Calculated results with some random noise added

beta-Ga2O3 (C2/m), S at a site normally held by O and the Fe-on-Ga substitution on neighbouring sites by approximate HSE06 => binding energy with pair and constituents neutral -0.34 eV
monoclinic HfO2, Mg occupying one Hf site adjacent to Ba on the Hf sublattice by approximate HSE06 (remark: the host may rearrange around Ba_Hf–Mg_Hf(-2); the host may rearrange around Ba_Hf(0)) => binding energy of the -2 complex 1.66 eV
wurtzite ZnO (P63mc), Li substituting for Zn paired with Ag at a site normally held by Zn at nearest-neighbour distance by approximate HSE06 (remark: a level of Li_Zn(0) may be missing; Li_Zn probably holds its hole too weakly here) => binding energy for all-neutral constituents 0.77 eV
Hf0.5Zr0.5O2 in hafnia's polar orthorhombic form, with Hf and Zr in alternate (001) planes, single Ta atom replacing Hf with a single Al atom replacing Zr as its nearest neighbour by approximate HSE06 (remark: some electrons of Al_Zr–Ta_Hf(-5) may be the host's own; Al_Zr–Ta_Hf(-5) may not be converged; some electrons of Ta_Hf(-4) may be the host's own) => energy released by the reaction Al_Zr(-1) + Ta_Hf(-4) → Al_Zr–Ta_Hf(-5) -0.27 eV
C (Fd-3m), B_C-P_C complex by approximate HSE06 => binding energy (attraction positive) for B_C(-1) + P_C(+1) → B_C–P_C(0) 0.78 eV
wurtzite AlN (P63mc), complex of a vacancy left by a missing N atom and the C-on-N substitution at nearest-neighbour separation by approximate HSE06 => binding energy (positive if they attract) (C_N(0) + v_N(+2) → C_N–v_N(+2)) 1.01 eV
monoclinic ZrO2, Al_Zr-Hf_Zr pair by approximate HSE06 => binding energy when E_F lies at mid-gap -0.19 eV
wurtzite GaN, Si on Ga's site next to interstitial N by approximate HSE06 => binding energy (positive if they attract) (Si_Ga(+1) + N_i(+1) → Si_Ga–N_i(+2)) -0.05 eV
diamond cubic Si (Fd-3m), Se on Si's site next to interstitial O by approximate HSE06 => binding energy at E_F = the valence band's top 0.47 eV
α-quartz SiO2, sulfur in place of one oxygen atom next to a tin atom occupying a silicon site by approximate HSE06 => binding energy (positive if they attract) (S_O(0) + Sn_Si(0) → S_O–Sn_Si(0)) 0.61 eV
3C-SiC (F-43m), nearest-neighbor pair of a vacancy on the C site and substitutional O on the C sublattice by approximate HSE06 => binding energy (positive if they attract) (O_C(+2) + v_C(0) → O_C–v_C(+2)) 1.66 eV